Surrogate-model predictions

At the ML-HSE06 level, vacancy-mediated boron diffusion in Y2O3 [Ia-3] (bixbyite, on Y's site, paired with a vacancy of Y, charge -3) shows a long-range migration barrier of 2.4 eV. According to ML-estimated HSE06, Ag on the Zn sublattice as a nearest neighbour of the P-on-Zn substitution in zinc-blende ZnS has a binding energy (positive if they attract) (Ag_Zn(-1) + P_Zn(+1) → Ag_Zn–P_Zn(0)) of 0.66 eV.